According to ML-r²SCAN, quasi-harmonic to first order, Sr₃Ca₁₃Zn₃Bi₃N₅ [P4/mmm] has an α_V/3 at room temperature (r2SCAN) of 14 10⁻⁶/K. At the ML-r2SCAN level, Pd₉Co₂Mo [P2₁2₁2] shows an average linear thermal expansion coefficient at room temperature of 12 10⁻⁶/K. At the ML-r2SCAN level, Mo₃Mn [Pm-3n] shows an average linear thermal expansion coefficient at room temperature of 7 10⁻⁶/K. At the ML-r²SCAN, quasi-harmonic to first order level, NbTeBr [C2/m] shows an α_V/3 at room temperature (r2SCAN) of 16 10⁻⁶/K. At the ML-r2SCAN level, Ta₄NbSn [C2/m] shows an average linear thermal expansion coefficient at room temperature of 7 10⁻⁶/K. At the ML-r²SCAN, quasi-harmonic to first order level, RhB₂Ir₁₄ [Cmm2] shows an α_V/3 at room temperature (r2SCAN) of 6 10⁻⁶/K. At the ML-r²SCAN, quasi-harmonic to first order level, AuCo [Pm-3m] shows an α_V/3 at room temperature (r2SCAN) of 16 10⁻⁶/K. At the ML-r²SCAN, quasi-harmonic to first order level, Ca₅Ag₂Sn₅ [C2/m] shows an α_V/3 at room temperature (r2SCAN) of 17 10⁻⁶/K. According to ML-r2SCAN, Ga₂Ge₆NO [P4₁2₁2] has an average linear thermal expansion coefficient at room temperature of 7 10⁻⁶/K. According to ML-r²SCAN, quasi-harmonic to first order, Li4MoO5 [P-1] has an α_V/3 at room temperature (r2SCAN) of 25 10⁻⁶/K. According to ML-r²SCAN+U, FeTiSnO₆ [P2₁/c] has an average linear thermal expansion coefficient at room temperature of 7 10⁻⁶/K. At the ML-r²SCAN, quasi-harmonic to first order level, ZnO2 [Pnnm] shows an α_V/3 at room temperature (r2SCAN) of 11 10⁻⁶/K. At the ML-r²SCAN, quasi-harmonic to first order level, GeSi₂N₂ [Cmc2₁] shows an α_V/3 at room temperature (r2SCAN) of 3 10⁻⁶/K. According to ML-r²SCAN, quasi-harmonic to first order, HfAl₈C₇ [R3m] has an α_V/3 at room temperature (r2SCAN) of 5 10⁻⁶/K. According to ML-r²SCAN, quasi-harmonic to first order, Hf₂V₂PdSb [P-4m2] has an α_V/3 at room temperature (r2SCAN) of 9 10⁻⁶/K. At the ML-r²SCAN, quasi-harmonic to first order level, NiAuTe [Pnma] shows an α_V/3 at room temperature (r2SCAN) of 17 10⁻⁶/K. At the ML-r²SCAN, quasi-harmonic to first order level, G-phase Mg₆Ni₁₆Si₇ shows an α_V/3 at room temperature (r2SCAN) of 11 10⁻⁶/K. According to ML-r²SCAN, quasi-harmonic to first order, Gd4LuSbO9 [I41/amd] has an α_V/3 at room temperature (r2SCAN) of 8 10⁻⁶/K. At the ML-r²SCAN, quasi-harmonic to first order level, MoPd₂ [I4/mmm] shows an α_V/3 at room temperature (r2SCAN) of 10 10⁻⁶/K. At the ML-r2SCAN level, Mg2AgAl3 [P63/mmc] shows an average linear thermal expansion coefficient at room temperature of 17 10⁻⁶/K. According to ML-r²SCAN+rVV10, quasi-harmonic to first order, La₂YbCo₃P₆ [Pnnm] has an α_V/3 at room temperature (r2SCAN) of 10 10⁻⁶/K. According to ML-r2SCAN, modderite (cobalt arsenide) has an average linear thermal expansion coefficient at room temperature of 12 10⁻⁶/K. According to ML-r2SCAN, Hf₃Al₄C₆ [R-3m] has an average linear thermal expansion coefficient at room temperature of 6 10⁻⁶/K. According to ML-r2SCAN, PtGa₂ [Fm-3m] has an average linear thermal expansion coefficient at room temperature of 12 10⁻⁶/K. According to ML-r²SCAN, quasi-harmonic to first order, Sc₈Ru₇Te₂ [P4mm] has an α_V/3 at room temperature (r2SCAN) of 10 10⁻⁶/K. At the ML-r²SCAN, quasi-harmonic to first order level, (C₂H₅N₄)(NO₃) [Cc] shows an α_V/3 at room temperature (r2SCAN) of 24 10⁻⁶/K. At the ML-r²SCAN+rVV10 level, bismuth monoxide (BiO) [P-3m1] shows an average linear thermal expansion coefficient at room temperature of 13 10⁻⁶/K. At the ML-r²SCAN, quasi-harmonic to first order level, CuAg₃ [Pnma] shows an α_V/3 at room temperature (r2SCAN) of 21 10⁻⁶/K. According to ML-r²SCAN+rVV10, quasi-harmonic to first order, Pd₁₃Al₂ [C2/m] has an α_V/3 at room temperature (r2SCAN) of 11 10⁻⁶/K. According to ML-r2SCAN, La11Fe4Ge6 [P21/c] has an average linear thermal expansion coefficient at room temperature of 11 10⁻⁶/K. According to ML-r2SCAN, Gd3InO6 [R-3] has an average linear thermal expansion coefficient at room temperature of 6 10⁻⁶/K. According to ML-r²SCAN, quasi-harmonic to first order, TaV [Pm-3m] has an α_V/3 at room temperature (r2SCAN) of 7 10⁻⁶/K.